Machine-learning estimates, not calculations

R-3m NaInS2(10-14) on Pnma BeAl2O4(100) / ML-predicted r2SCAN+rVV10 / work of interfacial separation 0.9 J/m2
P41212 SiO2(101) on P63/mmc K3P(0001) / ML-predicted r2SCAN+rVV10 / work of interfacial separation 2.02 J/m2
cubic CsAu(110) on top of tetragonal LaCuOSe(102) / ML-predicted r2SCAN+rVV10 / work of interfacial separation 0.65 J/m2
cubic Nb3Sn(110) on top of monoclinic PbTi3O7(100) / ML-predicted r2SCAN+rVV10 (remark: this method failed a lab check: work of separation) / work of interfacial separation 2.31 J/m2
Fm-3m Cu(100) on Fd-3m NdMg2(111) / ML-predicted r2SCAN+rVV10 / work of interfacial separation 2.44 J/m2
rhombohedral NaInS2(10-14) on top of cubic NaCl(100) / ML-predicted r2SCAN+rVV10 / work of interfacial separation 0.61 J/m2
cubic BaZrO3(110) on top of cubic HfO2(110) / ML-predicted r2SCAN+rVV10 / work of interfacial separation 2.46 J/m2
YAlO3(010) (orthorhombic perovskite type)/Ag(001) interface / ML-predicted r2SCAN+rVV10 (remark: this method failed a lab check: a work of adhesion's change between two substrates) / work of separation (WoS) 1.41 J/m2
hexagonal Hf5Si3(10-10) on top of cubic NdPt2(110) / ML-predicted r2SCAN+rVV10 / work of interfacial separation 4.17 J/m2
tetragonal Si3Ge(110) [diamond structure (100)] on top of cubic YN(100) / ML-predicted r2SCAN+rVV10 / work of interfacial separation 1.87 J/m2
Pnma BiCuS2(001) on P63mc GaN(10-10) / ML-predicted r2SCAN+rVV10 / work of interfacial separation 0.81 J/m2
hexagonal ZnO(11-20) on top of orthorhombic LaGaO3(100) / ML-predicted r2SCAN+rVV10 / work of interfacial separation 1.44 J/m2